Surrogate-model predictions

[estimated HSE06] bixbyite Y2O3, Ca on Y's site next to interstitial K: reaction energy gain for Ca_Y(0) + K_i(+1) → Ca_Y–K_i(+1) = 0.29 eV
[ML-predicted HSE06] β-Ga2O3, N_i interstitial beside Se replacing an O atom (remark: shallow levels aren't counted): +1/0 level relative to the VBM = 2.48 eV
[estimated r2SCAN] Si3N4 (P63/m), sulfur migration by the interstitial mechanism, β-phase, charge +2: rate-limiting migration barrier = 0.66 eV
[ML-estimated HSE06] zinc-blende GaP, As on Ga's site next to B on Ga's site: binding energy of the complex formed via As_Ga(+2) + B_Ga(0) → As_Ga–B_Ga(+2) = 0.03 eV
[ML-HSE06] monoclinic ZrO2 (P21/c), nearest-neighbor pair of interstitial hydrogen and iron substituting for zirconium: neutral binding energy = 4.3 eV
[ML-HSE06] α-quartz SiO2, tellurium atom occupying an oxygen site beside nitrogen replacing an oxygen atom (remark: shallow levels aren't counted): +3/+2 level relative to the VBM = 0.28 eV
[ML-estimated HSE06] zinc-blende SiGe, S_Si-Sb_Si complex, an ordered alloy (remark: shallow levels aren't counted): +2/+1 charge-state transition energy above the VBM = 0.36 eV
[surrogate r2SCAN] 3C-SiC, Ru in interstitial configuration with charge +3: migration enthalpy = 2.91 eV
[estimated HSE06] germanium, Al on Ge's site next to Ti on Ge's site: binding energy for all-neutral constituents = -0.1 eV
[ML-estimated HSE06] InGaZnO4 (P2/m), Zn occupying one Ga site as a nearest neighbour of Al at a site normally held by Zn, an ordered alloy: complex binding energy, Al_Zn(+1) + Zn_Ga(0) → Al_Zn–Zn_Ga(+1) = 0.1 eV
[ML-HSE06] HfO2 (Pca21), Li on Hf's site next to Zr on Hf's site: binding energy at E_F = the host's own trapped hole's level = 0.08 eV
[ML-predicted HSE06] θ-Al2O3, C on Al's site next to Zr on Al's site (remark: shallow levels aren't counted): E_C − ε(-1/-2) = 1.06 eV
[estimated HSE06] Hf0.5Zr0.5O2 in hafnia's polar orthorhombic form, with Hf and Zr in alternate (001) planes, Ca on Zr's site next to interstitial Mn: binding energy (positive if they attract) (between neutral defects) = 5.21 eV
[ML-estimated HSE06] In2O3 (Ia-3), As hopping via vacancies, bixbyite, on In's site, paired with a vacancy of In, charge -1: migration barrier = 2.67 eV
[estimated HSE06] silicon, interstitial Cu and a single Cu interstitial on neighbouring sites: fixed-charge binding energy for Cu_i(+1) + Cu_i(+1) → Cu_i–Cu_i(+2) = -0.21 eV
[ML-predicted r2SCAN] ZnSe (F-43m), -1 state of Br atom at an interstitial site, zinc-blende: migration energy = 0.87 eV